A fitted model's guesses (not simulated directly)

crystal	space group	theory	result
indium arsenate	I4_1/a	ML-r2SCAN shifted to the HSE06 gap	n_c(589 nm) 2.0
SnZn2LiO4	I-42m	ML-DFT-r2SCAN	density of states at the Fermi energy 0.13 per eV per atom